Estimates, from a fitted model

# ML-estimated Debye temperature [kelvins]; ML-estimated formation enthalpy [eV per atom]
YGeOs [P63mc]: 310, -0.64
Be1 Cu2 Ge1 Se4: 300, -0.46
SrYb2As2: 230, -1.38
Cu$_{0.22}$Bi$_{2}$Se$_{1.2}$S$_{1.8}$: 180, -0.34
SmNi2Sb2: 270, -0.72
ScCuSi$_{0.7}$Sn$_{0.3}$: 440, -0.66
intermetallic RbIn$_{9}$Pt$_{2}$: 180, -0.35
Ag2 Se4 Si1 Sr1: 180, -0.85
V4Mo: 370, -0.06
strontium barium aluminum oxide (SrBaAl$_{4}$O$_{8}$): 470, -3.45
Ti2.6Ni2Sn0.4 [P42/mnm]: 390, -0.44
K2MgPb: 160, -0.26
hexagonal Li$_{0.88}$Nb$_{3}$O$_{0.74}$N$_{3.26}$ [P6$_{3}$/mcm, no. 193]: 470, -1.43
Pt3Zn2Si: 280, -0.59
Ag4 I10 O1 Re2: 100, -0.29
TmAuAl: 250, -0.82
intermetallic In$_{2}$Ru: 310, -0.15
magnesium tin phosphide (MgSnP$_{2}$): 350, -0.42
lanthanum osmium boride (LaOs$_{2}$B$_{2}$): 310, -0.44
lanthanum cerium copper telluride (La$_{0.92}$Ce$_{0.08}$Cu$_{0.4}$Te$_{2}$): 210, -1.38
intermetallic Rh$_{4}$Au: 370, 0.09
intermetallic Ce$_{4.5}$Ho$_{0.5}$Rh$_{3}$: 150, -0.66
Al2 O18 Si6 Zn3: 620, -2.95
CsKO [Pnma]: 160, -1.27
triclinic As2 H2 K1 Li1 O7 [P$\bar{1}$, no. 2]: 340, -1.65
EuCu$_{2}$As$_{0.94}$Sb$_{1.06}$: 210, -0.61
TeSb0.92Bi0.08S: 170, -0.19
BaZn$_{0.85}$Mn$_{0.15}$AsF: 260, -2.06
Eu2 Ge1 O5: 350, -2.99
intermetallic YZrIn: 280, -0.47
orthorhombic intermetallic ZnRhBi$_{3}$ [Cmmm, no. 65]: 130, -0.16
YbP2Ru3: 340, -0.87